# A fitted model's guesses for real and hypothetical materials

We ran ML-r2SCAN meta-GGA on the (0001) ZnCa3O4 surface in P3_121, No. 152 and found that its valence band maximum below the vacuum level is 4.4 eV.